# Values estimated by a neural network for real and hypothetical materials (not simulated directly)

Dy₃Ag₃As₄ (110) (space group I4̄3d) / ML-r2SCAN meta-GGA (remark: 4f levels left out) / VBM depth below vacuum: 4.66 eV